Task: estimate the ML-r2SCAN+rVV10 result for ReCsO2F4 (P-421m).
Answer: mn* parallel to the (001) plane 30 m_0

Task: estimate the ML-r2SCAN+rVV10 result for Ba2CN2Cl2 (C2/m).
Answer: density 3.78 g/cc

Task: estimate the ML-DFT-r2SCAN result for Pt5MgSe6S3 (C2/m) (300 K).
Answer: lattice thermal conductivity along the c axis 8.0 W/m·K

Task: estimate the ML-DFT-r2SCAN result for AlCd2CuS4 (I-42m).
Answer: peak electromechanical coupling k² of the shear thickness mode 3.6 %

Task: estimate the ML-r2SCAN+U result for Pb2Cr3Ti3Sc2O20 (Pm-3m).
Answer: elastic stiffness constant C12 93 GPa

Task: estimate the ML-r2SCAN+rVV10 result for BiMn2Te3 (Immm).
Answer: shear sound velocity 1.84 km/s

Q: What does ML-r2SCAN+rVV10 give for AgAsO2 (Cc)?
A: The density is 5.77 g/cc.

Q: What does ML-DFT-r2SCAN give for Y3VSi4 (Cmmm)?
A: The ε2 at 5 eV excluding the intraband (Drude) term is 10.0.

Q: What does ML-DFT-r2SCAN give for SnAl5Mn4 (P4/nmm)?
A: The root-mean-square Fermi velocity is 4.29 ×10⁵ m/s.

Q: What does ML-r2SCAN + SOC give for C11H11BF2Sr3S (P-1)?
A: The band gap Eg including spin-orbit coupling (r2SCAN) is 3.19 eV.

Task: estimate the ML-DFT-r2SCAN result for Zr5Ti21Fe7Te43 (R-3).
Answer: reflectance at the dip 36.0 %

Q: What does ML-DFT-r2SCAN give for AuTiF6 (P-1)?
A: The elastic stiffness constant C66 is 13.2 GPa.